# Properties predicted by machine learning for possibly hypothetical materials

formula; functional; remark; valence band offset Ev(SrZr0.25Hf0.75O3) − Ev(BaTiO3) [eV]
SrHf0.75Zr0.25O3/BaTiO3 heterojunction on PbHfO3(001); an ML model of a dielectric-dependent hybrid + spin-orbit coupling; this method failed a lab check; -0.9